formula & method & remark & work of separation [J/m²] \\
\hline
I-42m Cu2CdGeTe4(001)/P63/mmc SrIn2P2(0001) stack & ML-r2SCAN+rVV10 & this method failed a lab check & 1.2 \\
Pn-3m Ag2O(110) on P4/mmm Sr2Nb5O9(001) & ML-r2SCAN+rVV10 & this method failed a lab check & 2.4 \\
Pm-3n Nb3Pt(111)/Pnma BaCu2S2(100) stack, coincidence cell 2 & ML-r2SCAN+rVV10 & this method failed a lab check & 3.4 \\
Fm-3m TiN(100)/P63mc InN(10-10) stack, coincidence cell 2 & ML-r2SCAN+rVV10 & this method failed a lab check & 1.7 \\
P63/mmc TaS2(0001)/P43212 Cu2S(100) stack & ML-r2SCAN+rVV10 & this method failed a lab check & 0.5 \\
Pn-3m SiC2N4(111) on R-3c InF3(01-12) & ML-r2SCAN+rVV10 & this method failed a lab check & 1.2 \\
Pmn21 AgCd2GaS4(100)/Fm-3m Li2Se(111) stack & ML-r2SCAN+rVV10 & this method failed a lab check & 0.5 \\
P4/mmm SrNb4O6(001) on Fm-3m CaTe(100) & ML-r2SCAN+rVV10 & this method failed a lab check & 0.8 \\